| formula | symmetry | functional | daylight through a 10 nm film [%] |
|---|---|---|---|
| Co3NiAl2 | P4/mmm | ML-r²SCAN | 24 |
| Mg7Sc5Ti6S24 | P-3m1 | ML-r²SCAN | 75 |
| Ca2Zr4Cu4Ir | P4/mmm | ML-r²SCAN | 31 |
| CaAu6Ga6 | Immm | ML-r²SCAN | 18 |
| ordered Hf0.5Zr1.5B | Cmce | ML-r²SCAN | 28 |
| MgNi6Sr5 | Cmmm | ML-r²SCAN | 37 |
| Ca4TiAsN2 | P-6m2 | ML-r²SCAN | 66 |
| Sc16Co3Sb2Pd3Rh8 | R-3m | ML-r²SCAN | 38 |
| Pt15ZnSn4 | P4/mmm | ML-r²SCAN | 10 |
| LaY7Zr24Co28Cu4 | Pmma | ML-r²SCAN | 21 |
| Ba5YSe6 | C2/m | ML-r2SCAN+rVV10 | 96 |
| HfRhPtAu | I-4m2 | ML-r²SCAN | 21 |